Surrogate-model predictions

* ZrO2 (space group P42/nmc), migration of interstitial S, tetragonal, charge -2: ML-predicted HSE06 migration barrier 1.22 eV
* diamond cubic Si (space group Fd-3m), Li atom at an interstitial site beside Ag replacing a Si atom: estimated HSE06 binding energy (positive if they attract) (Ag_Si(0) + Li_i(+1) → Ag_Si–Li_i(+1)) 0.42 eV
* zinc-blende SiGe (space group F-43m), interstitial C atom and the Fe interstitial side by side, an ordered alloy: ML-estimated HSE06 (remark: shallow levels aren't counted) energy of the +1/0 transition above the valence band top 0.32 eV
* 4H-SiC (space group P63mc), single Si vacancy with Au at a site normally held by Si as its nearest neighbour: surrogate HSE06 (remark: shallow levels aren't counted) thermodynamic charge transition level (+1/0) from the valence band 0.15 eV
* diamond (C), Ge_C substitutional defect with the V_C defect as its nearest neighbour: ML-predicted HSE06 (remark: shallow levels aren't counted) transition level above valence band (0/-1) 1.85 eV
* θ-Al2O3, Lu_Al-Na_i complex: ML-estimated HSE06 binding energy (positive if they attract) (Fermi level at the conduction band's bottom) 0.77 eV
* monoclinic HfO2, F on O's site next to interstitial Cu: ML-HSE06 (remark: shallow levels aren't counted) 0/-2 level relative to the VBM 5.37 eV
* β-Ga2O3, first-neighbour pair formed by the Ga vacancy and one Sc atom in place of a host Ga atom: ML-estimated HSE06 (remark: shallow levels aren't counted) location of ε(-1/-2) above the valence band edge 2 eV